Estimated by a model fitted to DFT

Zr(0001) on an YTaO₄(010) substrate
functional: surrogate r2SCAN+rVV10
remark: this method failed a lab check: a work of adhesion's change between two substrates
work of separation W_sep: 1.7 J/m2

Fm3̄m YB₁₂(110) on a R3m GeTe(112̄0) substrate
functional: surrogate r2SCAN+rVV10
remark: this method failed a lab check: work of separation
work of separation W_sep: 1.63 J/m2

P6/mmm BaAg5(11-21) on Pna21 CdP2(100)
functional: surrogate r2SCAN+rVV10
remark: this method failed a lab check: work of separation
work of separation W_sep: 1.33 J/m2

Pm3̄m VRh₃(100) on a Pnma Ir₂Si(010) substrate
functional: surrogate r2SCAN+rVV10
work of separation W_sep: 5.84 J/m2

P-3m1 CaZn2P2(10-11) on Fm-3m PbS(111)
functional: surrogate r2SCAN+rVV10
work of separation W_sep: 0.45 J/m2

R3̄ Ba₂BiSbO₆(101̄4) on a Pm3̄m BaSnO₃(110) substrate
functional: surrogate r2SCAN+rVV10
work of separation W_sep: 2.55 J/m2

R3c BiFeO₃(112̄0) on a Pnma LaGaO₃(100) substrate
functional: surrogate r2SCAN+rVV10
work of separation W_sep: 2.9 J/m2

Pm3̄m NbIr₃(110) on an Ia3̄ Pr₂O₃(110) substrate
functional: surrogate r2SCAN+rVV10
remark: this method failed a lab check: work of separation
work of separation W_sep: 2.52 J/m2

Fm3̄m Ir(100) on a Pm3̄m ScPt₃(111) substrate
functional: surrogate r2SCAN+rVV10
work of separation W_sep: 4.64 J/m2

P4/mmm FePd(001) on a P4/mmm FePt(001) substrate
functional: surrogate r2SCAN+rVV10
work of separation W_sep: 6.07 J/m2

P6₃/mmc Ti₂InN(0001) on a Fm3̄m ZrO₂(111) substrate
functional: surrogate r2SCAN+rVV10
remark: this method failed a lab check: work of separation
work of separation W_sep: 2.46 J/m2

Fm3̄m Au(110) on a Fd3̄m C(110) substrate
functional: surrogate r2SCAN+rVV10
remark: this method failed a lab check: work of separation
work of separation W_sep: 2.01 J/m2

Al(001) on a V₂C(111) substrate
functional: surrogate r2SCAN+rVV10
remark: this method has passed no lab check, and failed one on pairs that react
work of separation W_sep: 3.37 J/m2

Pnma CaH₂(100) on an Ibam Ba₂ZnBi₂(010) substrate
functional: surrogate r2SCAN+rVV10
work of separation W_sep: 0.59 J/m2

Cmcm TiSi2(010) on I4/mmm Sr2TiO4(001)
functional: surrogate r2SCAN+rVV10
remark: this method failed a lab check: work of separation
work of separation W_sep: 1.28 J/m2

C2/c Cu₆Sn₅(001) on a P3₁21 Te(101̄0) substrate
functional: surrogate r2SCAN+rVV10
remark: this method failed a lab check: work of separation
work of separation W_sep: 1.02 J/m2

Cmcm Gd₃NbO₇(010) on a Fd3̄m C(100) substrate
functional: surrogate r2SCAN+rVV10
work of separation W_sep: 2.59 J/m2

P6₃/mmc Mg(0001) on a R3̄m NaScO₂(101̄4) substrate
functional: surrogate r2SCAN+rVV10
remark: this method failed a lab check: work of separation
work of separation W_sep: 0.43 J/m2

Fm-3m Ag(111) on F-43m BAs(110)
functional: surrogate r2SCAN+rVV10
remark: this method failed a lab check: work of separation
work of separation W_sep: 1.28 J/m2

P63/mcm Hf5Ge3(10-10) on I-42d CuInS2(110)
functional: surrogate r2SCAN+rVV10
remark: this method failed a lab check: work of separation
work of separation W_sep: 2.73 J/m2

Nb(110) on a V₂O₅(001) substrate
functional: surrogate r2SCAN+rVV10
remark: this method failed a lab check: a work of adhesion's change between two substrates
work of separation W_sep: 3.31 J/m2

I4/mmm La₂BiO₂(103) on an Im3̄m W(110) substrate
functional: surrogate r2SCAN+rVV10
work of separation W_sep: 1.99 J/m2

Fm3̄m Cu(111) on a Cmcm YSi(010) substrate
functional: surrogate r2SCAN+rVV10
work of separation W_sep: 2.41 J/m2

R3̄m HgIn(011̄2) on a P3̄m1 HfSe₂(0001) substrate
functional: surrogate r2SCAN+rVV10
remark: this method failed a lab check: work of separation
work of separation W_sep: 0.44 J/m2